Na4Fe2Sb3S5O9 [Pc]
functional: ML-HSE06 hybrid DFT
optical dielectric constant: 4.26

B1 N1 O3 Y2 [P3m1, #156]
functional: ML-r2SCAN meta-GGA
optical dielectric constant: 3.87

F24 Ni1 Pd1 V4 [R3c, #161]
functional: ML-r2SCAN+U+rVV10 and HSE06
optical dielectric constant: 2.62

F6 S1 Te4 [P2₁2₁2₁, #19]
functional: ML-HSE06 hybrid DFT
optical dielectric constant: 4.57